compound & method & remark & predicted E_gap (incl. tail states) [eV] \\
\hline
amorphous Ta58Ti23S19 oxide & ML-HSE & a learned potential made the glass & 4.27 \\